Surrogate-model predictions

Within estimated HSE06, scandium in place of one tungsten atom next to an extra, interstitial chlorine atom in 2H-WSe2 (space group P63/mmc) is found to have a binding energy of the pair in charge state +1 of 1.01 eV. The C_Ga-F_i pair in wurtzite GaN was studied in ML-estimated HSE06 (remark: shallow levels aren't counted), where its +2/+1 thermodynamic level (from VBM) equals 0.46 eV. The interstitial Fe atom with charge +2 in germanium was studied in estimated r2SCAN, where its migration barrier equals 0.42 eV. Within ML-HSE06, N on O's site next to interstitial F in rutile SnO2 is found to have a binding energy (positive if they attract) (N_O(+2) + F_i(0) → N_O–F_i(+2)) of 1.84 eV. Sn substituting for La beside Ge replacing an Al atom in rhombohedral LaAlO3 was studied in ML-estimated HSE06, where its energy gain upon Ge_Al(0) + Sn_La(-1) → Ge_Al–Sn_La(-1) equals 0.16 eV. Within estimated HSE06, the C_S-F_i pair in bulk 2H-MoS2 is found to have a binding energy for C_S(0) + F_i(-1) → C_S–F_i(-1) of 0.65 eV. Within ML-HSE06, sulfur on the oxygen site next to silicon substituting for strontium in tetragonal SrTiO3 is found to have a neutral complex dissociation energy of 0.52 eV. A complex of a Sc atom occupying an Al site and a H interstitial in α-Al2O3 was studied in estimated HSE06, where its binding energy when E_F lies at the conduction band's bottom equals 0.57 eV. Within estimated HSE06, Re substituting for Ga beside C on the As site in zinc-blende GaAs is found to have a complex binding energy for total charge -1 of -0.01 eV. Within ML-estimated r2SCAN, I_C with a neighbouring V_C with charge -1 in SiC (4H) is found to have a diffusion barrier of 4.26 eV. Within estimated HSE06, the V_Sc-Co_i pair in cubic Sc2O3 (space group Ia-3) (remark: shallow levels aren't counted) is found to have a (0/-1) level measured from the valence band maximum of 2.19 eV. The F_i-N_i complex in diamond (C) was studied in surrogate HSE06, where its charge-neutral pair binding energy equals 4.14 eV. The Cd_Si-Ge_Si pair in sinoite (Si2N2O) was studied in ML-estimated HSE06 (remark: shallow levels aren't counted), where its +1/0 charge-state transition energy above the VBM equals 0.26 eV. Within surrogate HSE06, C_Se–V_Se pair with charge 0 in zinc-blende ZnSe is found to have a migration barrier of 1.99 eV. The C_N-Sn_Al pair in wurtzite AlN (space group P63mc) was studied in ML-HSE06, where its binding energy (Fermi level at mid-gap) equals 1.4 eV. Within estimated r2SCAN, Y_i^+1 in MgO (space group Fm-3m) (rock-salt) is found to have a migration barrier of 1.48 eV. S migration by the vacancy mechanism in ZnTe (space group F-43m) (zinc-blende, on Te's site, paired with a vacancy of Te, charge +2) was studied in surrogate r2SCAN, where its migration barrier equals 1.44 eV. Within surrogate HSE06, the Nb_Hf-Zr_Hf complex in monoclinic HfO2 (space group P21/c) is found to have a fixed-charge binding energy (q = 0) of 0 eV. Within ML-predicted HSE06, chlorine replacing an oxygen atom paired with copper at a gallium site in monoclinic Ga2O3 is found to have a binding energy for Cl_O(+1) + Cu_Ga(-1) → Cl_O–Cu_Ga(0) of 1.2 eV. The +2 state of mobile interstitial Ge in TiO2 (anatase) was studied in ML-predicted HSE06, where its energy barrier for diffusion (excluding formation) equals 1.14 eV. A complex of strontium substituting for germanium and a nitrogen interstitial in hexagonal GeO2 was studied in ML-HSE06, where its binding energy (attraction positive) for Sr_Ge(0) + N_i(+2) → Sr_Ge–N_i(+2) equals 2.03 eV. Within ML-predicted r2SCAN, Sb in interstitial configuration with charge +3 in zinc-blende CdTe is found to have a kinetic barrier to long-range diffusion of 1 eV. Within ML-estimated HSE06, a complex of Ni in place of one In atom and Zn on the In site in bixbyite In2O3 is found to have a binding energy (positive if they attract) (Ni_In(+1) + Zn_In(-1) → Ni_In–Zn_In(0)) of 0.75 eV. Within ML-predicted HSE06, the K_Ga-V_As pair in CuAu-type InGaAs2 (an ordered alloy) is found to have an equilibrium binding energy at mid-gap of 1.51 eV.